# Estimates from a network trained on simulations for possibly hypothetical materials (not first-principles results)

Si2Se3 (space group C2, no. 5) was studied in ML-r2SCAN+rVV10 (remark: without LO-TO splitting), where its ω_max(Γ) equals 529 cm^-1. Within ML-r2SCAN+rVV10, C7H16N2O9 (space group P21212) is found to have an effective mass of electrons of 7.4 m_e. LaPd3Ir2(130) surface (space group C2/m, no. 12) was studied in ML-DFT-r2SCAN, where its work function equals 4.10 eV. the interface of InP with In0.875Al0.125As (substrate: InAs(001)) was studied in ML-HSE06 + SOC (remark: this method failed a lab check), where its valence-band edge of InP above that of In0.875Al0.125As equals -0.21 eV. GaSbTe glass (atomic ratio Ga:Sb:Te = 12:18:70) was studied in an ML model of a learned potential, where its density ρ equals 5.77 g/cc. TiNi4H(112) surface (space group P4/mmm, no. 123) was studied in ML-DFT-r2SCAN, where its specific surface energy equals 2.12 J/m². Within ML-DD-RSH-CAM, an antimony-site vacancy (V_{Sb}) in AcSnSbO6 (space group P-31c, no. 163) (remark: further charges may be stable) is found to have a (-/0) charge transition level above the VBM of 3.70 eV. Within ML-r2SCAN with HSE06 band edges, the interface between Ta2Co and InGaP2(001) (remark: this method failed a lab check) is found to have an n-type SBH of 0.83 eV.